# Estimates from a network trained on simulations (not simulated directly)

crystal  functional  electron injection barrier [eV]
CaO(110)/Os(0001) interface  ML-r²SCAN+rVV10 with HSE06 band edges  2.3